Learned estimates of DFT results for possibly hypothetical materials (not first-principles results)

formula & space group & method & result \\
\hline
AuLa4LiO8 & Cmmm & ML-r2SCAN+U and HSE06 & high-frequency relative permittivity 4.37 \\
Ba7GeCaSi12O15(SeN2)6N8 & P1 & ML-PBE0 & high-frequency relative permittivity 3.40 \\
O7Rb2Sm2W & I4/mmm & ML-r2SCAN and HSE06 & high-frequency relative permittivity 3.60 \\
ZnAs2 & I4122 & ML-HSE06 hybrid DFT & high-frequency relative permittivity 13.0 \\
BeGa2O7SiSr & C2/c & ML-r2SCAN meta-GGA & high-frequency relative permittivity 2.97 \\
Al2O5Ru & Pnnm & ML-PBEsol+U & high-frequency relative permittivity 5.66 \\
Cd2SSe & I-42d & ML-r2SCAN meta-GGA & electronic dielectric permittivity ε_el (r2SCAN meta-GGA) 6.05 \\
CrGeHg2NpSe8 & Pnma & ML-r2SCAN meta-GGA & high-frequency relative permittivity 9.7 \\
SmNaTe2 & P-421m & ML-r2SCANh & high-frequency relative permittivity 6.72 \\
Al3Mg2MoS8 & Pm & ML-r2SCAN meta-GGA & high-frequency relative permittivity 5.65 \\
Co3DyO6 & R-3 & ML-r2SCAN meta-GGA & high-frequency relative permittivity 6.97 \\
Nd8HgPdSe4O8 & Amm2 & ML-r2SCAN meta-GGA & electronic dielectric permittivity ε_el (r2SCAN meta-GGA) 7.27 \\
Ba2GdSbO6 & R-3 & ML-HSE06 hybrid DFT & high-frequency relative permittivity 3.82 \\
NiNbF8 & P2/c & ML-HSE06 hybrid DFT & high-frequency relative permittivity 2.60 \\
Cs4Se4Sn & Pa-3 & ML-r2SCAN meta-GGA & high-frequency relative permittivity 3.75 \\
Cd2S4Si & I-42m & ML-r2SCAN meta-GGA & electronic dielectric permittivity ε_el (r2SCAN meta-GGA) 4.89 \\
strontium metavanadate (SrV2O6) & P21/c & ML-r2SCAN meta-GGA & high-frequency relative permittivity 5.31 \\
BaPb3O4 & P-3m1 & ML-r2SCAN meta-GGA & electronic dielectric permittivity ε_el (r2SCAN meta-GGA) 5.08 \\
BaRa2Se9Ti3 & C2 & ML-r2SCAN meta-GGA & electronic dielectric permittivity ε_el (r2SCAN meta-GGA) 9.2 \\
F8NpSrTl2 & P2 & ML-HSE06 hybrid DFT & high-frequency relative permittivity 2.57 \\
PZO (PbZrO3) & R-3 & ML-r2SCAN and r2SCAN+rVV10 & high-frequency relative permittivity 4.51 \\
Li2N10Zr7 & P2 & ML-HSE06 hybrid DFT & high-frequency relative permittivity 7.90 \\
Cr2Mg2O12SrTl2 & P4mm & ML-r2SCAN meta-GGA & high-frequency relative permittivity 4.22 \\
NpO3Tb & Pnma & ML-HSE06 hybrid DFT & high-frequency relative permittivity 4.64 \\